Estimates, from a fitted model

Columns: ML-estimated bulk modulus [GPa]; ML-estimated thermal conductivity [W/(m K)]; ML-estimated melting point [K]; ML-estimated formation enthalpy [eV atom⁻¹]; ML-estimated hardness H [GPa]
Ca2CoSiGe4O13 | 110 2.5 1535 -2.4 6.7
Nd2Si2S7 | 49 1.0 1387 -1.6 3.03
MnZn6O8 | 170 3.6 1590 -1.8 6.9
Ca8Sr(BN2)6 | 90 3.7 1658 -1.3 6.3
Bi2TeK | 28 5.9 841 -0.50 0.80
K2W3O10 | 69 2.5 1260 -2.3 4.61
DyNi3B | 150 23 1620 -0.51 6.9
MnSn3 | 57 10 796 -0.06 1.89
Ga2Fe3Si3O12 | 170 3.8 1633 -2.4 12.7
Cu2S5 | 52 10 747 -0.11 2.54
KP3Br16 | 10 0.65 386 -0.56 0.63
CS | 4.1 7.1 217 0.37 1.09
SiCeIr3 | 180 5.1 2020 -0.9 8.3
Sn(Mo3As4)2 | 140 4.7 1676 -0.27 6.9
Dy2Zr3O5 | 180 5.6 2558 -3.2 11.1
Rb2ZnC4N4 | 15 1.8 462 -0.17 1.11
Ca3NdBe6N7 | 120 4.0 1925 -1.2 9.7
MgCo2Te4 | 62 1.5 1165 -0.39 2.78
Er3Fe3W2Cl8O11 | 52 2.2 1179 -2.3 3.26
ZnH2WO5 | 57 1.8 900 -1.7 4.20
CaZr2PbO6 | 140 1.9 2121 -3.2 7.2
TmGaO3 | 190 7.3 2139 -3.1 12.0
CuTeSe4 | 30 1.2 683 -0.10 1.64
AlAuN (#186) | 140 14 1647 -0.72 7.9
La0.73Ca0.27MnO3 | 150 5.0 1957 -2.9 10.2
Al0.23In0.0138Sc0.0062Ga0.75N | 200 22 2181 -0.9 15.6
CaCrO10Si3 | 90 3.5 1351 -2.8 8.1
Ti4Al4Sn2C5 | 150 33 2059 -0.59 5.3
YbCo | 70 16 1186 -0.17 1.92
Si2Ir | 200 44 1769 -0.50 9.4
V6In4O21 | 66 5.2 1346 -2.2 5.3
Sr2K3Si6N6S6F | 54 2.0 1394 -1.5 4.79